amorphous Zr6Te94 | ML-r²SCAN+rVV10 (remark: a learned potential made the glass) | density: 5.67 g/cm³
amorphous Mg55Si45 oxynitride with 38% N | ML-r2SCAN meta-GGA (remark: a learned potential made the glass) | formation energy: -2.18 eV/atom
ordered Ba<sub>0.375</sub>Ca<sub>0.625</sub>Te (R-3m, No. 166) | ML-r2SCAN meta-GGA (remark: without LO-TO splitting) | highest zone-center phonon frequency: 192 cm-1
CaGa<sub>4</sub>O<sub>7</sub> (C2/c, No. 15) | ML-r2SCAN meta-GGA | shear modulus: 39.6 GPa
amorphous Si<sub>0.48</sub>B<sub>0.28</sub>Ge<sub>0.24</sub>O<sub>1.86</sub> | ML-r²SCAN with HSE06's shift (remark: a learned potential made the glass; this method failed a lab check) | predicted Tauc gap: 6.22 eV
Ca<sub>3</sub>MgAlPt<sub>2</sub>Au<sub>2</sub> (C2/m, No. 12) | ML-r2SCAN meta-GGA | plasma frequency: 3.91 eV
Ba<sub>7</sub>MnAl<sub>16</sub>O<sub>32</sub> (P1, No. 1) | ML-r2SCAN meta-GGA | mean electron effective mass: 0.47 m_e
HfTiCO2 (Pmn21) | ML-r2SCAN meta-GGA | predicted band gap: 0.00 eV
Ca<sub>3</sub>PdMn<sub>2</sub> (P4/mmm, No. 123), (103)-oriented surface | ML-r2SCAN meta-GGA | work function: 2.95 eV
Co(0001) on CaO(110) (rock salt type) | ML-r²SCAN+rVV10 with HSE06 band edges | electron barrier: 2.04 eV
LaPt<sub>3</sub> (P6<sub>3</sub>/mmc, No. 194), (11-20)-oriented surface | ML-r2SCAN meta-GGA | work function: 4.15 eV
Ba<sub>0.5</sub>Pb<sub>0.5</sub>TiO<sub>3</sub>/Ba<sub>0.5</sub>Ca<sub>0.5</sub>HfO<sub>3</sub> heterojunction grown on NaNbO<sub>3</sub>(001) | an ML model of a dielectric-dependent hybrid+SOC (remark: this method failed a lab check) | hole barrier from the first layer into the second: 1.39 eV
V<sub>12</sub>Rh<sub>36</sub>B (P-31m, No. 162), (0001)-oriented surface | ML-RPBE | adsorption energy of O by RPBE: -0.02 eV
amorphous Zr<sub>0.59</sub>Al<sub>0.27</sub>Sc<sub>0.14</sub>O<sub>1.795</sub> | ML-r²SCAN+rVV10 (remark: a learned potential made the glass) | formation energy: -3.58 eV/atom
Cr<sub>3</sub>PtGa (P-4m2, No. 115) | ML-r2SCAN meta-GGA | formation energy: -0.21 eV/atom
CaAg6O8 (Fm-3m) | ML-DFT (PBEsol) | shear modulus: 21.6 GPa
Er<sub>3</sub>Tm<sub>2</sub>Cu<sub>6</sub>Sn<sub>4</sub>Pb (P-43m, No. 215), (100)-oriented surface | ML-r2SCAN meta-GGA | surface energy: 1.26 J/m2
VCu3Zn2 (P4/mmm) | ML-r2SCAN meta-GGA | formation energy: -0.06 eV/atom
Y2PtTe2 (Pn-3m) | ML-r²SCAN+rVV10 | bulk modulus: 69 GPa
Li<sub>5</sub>TaO<sub>5</sub> (C2/m, No. 12) | ML-r2SCAN meta-GGA | electronic permittivity: 3.45
Mo<sub>5</sub>RhO<sub>12</sub> (C2/m, No. 12) | ML-r²SCAN+U | formation energy: -1.85 eV/atom
La5Pt4Au (Immm), (010) surface | ML-r2SCAN meta-GGA | surface energy: 0.73 J/m2
HfO<sub>2</sub>–Ba<sub>3</sub>Lu interface | ML-r2SCAN meta-GGA (remark: a learned potential made the glass; this method failed a lab check) | effective work function: 3.25 eV
Sr(0001) on SiO<sub>2</sub>(001) (I-42d) | ML-r²SCAN+rVV10 with HSE06 band edges (remark: this method failed a lab check) | electron barrier: 1.65 eV